ML-DFT (r2SCAN) gives TaZn10 (Fd-3m) a modulus of rigidity of 57 GPa.
ML-r2SCAN+rVV10 with HSE06 band edges predicts that a P interstitial in B6AsP5 (P3m1) (growth conditions most conducive to defect formation) (remark: further charges may be stable) has an energy of defect formation with the Fermi level at the gap centre of 6.99 eV.
ML-r2SCAN+rVV10 predicts that bilayer VAsTe3 (remark: this method failed a lab check) has a work of separation of 0.317 J/m^2.
ML-r2SCAN+U+rVV10 predicts that zinc dibromide (R-3m) has a K0 of 25.8 GPa.